Surrogate-model predictions

Fm-3m NaBr(100) on Pm-3m TlCl(110)
functional: ML-estimated r²SCAN+rVV10
separation work: 0.25 J/m^2

fcc Al (111) with a pyrochlore Bi2Ru2O7 (111) overlayer
functional: ML-estimated r²SCAN+rVV10
separation work: 3.29 J/m^2

marcasite-type OsSb2 (110) with a cubic Fe4N (111) overlayer
functional: ML-estimated r²SCAN+rVV10
remark: this method failed a lab check: work of separation
separation work: 2.66 J/m^2

hexagonal Re (10-10) with a hexagonal NbN (10-11) overlayer
functional: ML-estimated r²SCAN+rVV10
separation work: 4.61 J/m^2

tetragonal NiSi3P4 (100) with a bcc Li (100) overlayer
functional: ML-estimated r²SCAN+rVV10
remark: this method failed a lab check: work of separation
separation work: 2.28 J/m^2

CsCl-type PrCd (111) with a tetragonal W5Si3 (101) overlayer
functional: ML-estimated r²SCAN+rVV10
separation work: 3.08 J/m^2

orthorhombic Sc2Se3 (001) with an orthorhombic HfSi (110) overlayer
functional: ML-estimated r²SCAN+rVV10
remark: this method failed a lab check: work of separation
separation work: 1.34 J/m^2

fcc Th (110) with a MAX-phase Ti2AlN (0001) overlayer
functional: ML-estimated r²SCAN+rVV10
separation work: 3 J/m^2